Machine-learning estimates for known or invented materials (not calculations):

ML-r2SCAN with HSE06 band edges run on CaBe₄Se₄Te [Imm2], Co(Be) center, at the chemical potential limit most favorable to the defect (remark: further charges may be stable) finished: formation energy with Fermi level in mid gap = 0.3 eV